Approximate values from a learned model for real and hypothetical materials (not first-principles results).

Ba<sub>3</sub>AuI<sub>5</sub> [Pnma, No. 62] (at 300 K) was studied in ML-r²SCAN+rVV10, where its percentage of κ<sub>lat</sub> carried by phonon coherences equals 32.8.
Cr<sub>11</sub>O<sub>15</sub>Cl<sub>3</sub> [R-3, No. 148] (at 300 K) was studied in ML-r²SCAN+U, where its percentage of κ<sub>lat</sub> carried by phonon coherences equals 3.3.